Calculated results with some random noise added

baddeleyite-type hafnium oxide, S–S defect pair (SO–SO) by approximate DFT-HSE06 (remark: a level of S_O–S_O may be missing) => association energy ((S_O-S_O)^× formed from S_O^× + S_O^×, > 0 is attractive) 0.79 eV
wurtzite GaN (space group P63mc), C on N's site next to interstitial Ga by approximate DFT-HSE06 => association energy ((C_N-Ga_i)^× formed from C_N′ + Ga_i^•, > 0 is attractive) 1.25 eV
A-type lanthanum oxide, vacancy–vacancy defect pair (VO–VO) by approximate DFT-HSE06 => association energy ((Va_O-Va_O)^••• formed from Va_O^• + Va_O^••, > 0 is attractive) 0.06 eV
ordered Hf0.5Zr0.5O2 (space group #7), F–Y defect pair (FO–YHf), modeled as an ordered alloy by approximate DFT-HSE06 => association energy ((F_O-Y_Hf)^× formed from F_O^• + Y_Hf′, > 0 is attractive) 0.89 eV
2H-molybdenum disulfide, O–vacancy defect pair (OS–VS) by approximate DFT-HSE06 => association energy ((O_S-Va_S)′ formed from O_S^× + Va_S′, > 0 is attractive) 0.31 eV
monoclinic gallium oxide, Al–Zn defect pair (AlGa–ZnGa) by approximate DFT-HSE06 => association energy ((Al_Ga-Zn_Ga)^• formed from Al_Ga^× + Zn_Ga^•, > 0 is attractive) 0.17 eV
4H-silicon carbide (space group #186), Sc–H defect pair (Sc_Si–H_i) by approximate DFT-HSE06 => association energy (EF at midgap, > 0 is attractive) 1.78 eV
diamond cubic silicon, Pt–Sn defect pair (PtSi–SnSi) by approximate DFT-HSE06 => association energy (EF at midgap, > 0 is attractive) 0.07 eV